According to ML-r²SCAN with HSE06 band edges, Nb3Au on diamond(111) (remark: this method failed a lab check) has an electron injection barrier of 3.96 eV. According to ML-r²SCAN with HSE06 band edges, Nb5Si3/AlP(110) (remark: this method failed a lab check) has an electron injection barrier of 0.60 eV. According to ML-r²SCAN with HSE06 band edges, ZrTe3/In2AsP(001) (remark: this method failed a lab check) has an electron injection barrier of 0.01 eV. At the ML-r²SCAN with HSE06 band edges level, K/SiGe(110) (remark: this method failed a lab check) shows an electron injection barrier of 0.84 eV. At the ML-r²SCAN with HSE06 band edges level, ErBi/Si(111), with Te segregated at the interface (remark: this method failed a lab check; 4f levels left out) shows an electron injection barrier of 0.32 eV. At the ML-r²SCAN with HSE06 band edges level, V3Ge/GaAs(100) (remark: this method failed a lab check) shows an electron injection barrier of 0.72 eV. According to ML-r²SCAN with HSE06 band edges, Nb3Au2 on GaN(0001) (remark: this method failed a lab check) has an electron injection barrier of 0.62 eV. According to ML-r²SCAN with HSE06 band edges, PdSi/AlN(0001) (remark: this method failed a lab check) has an electron injection barrier of 2.72 eV.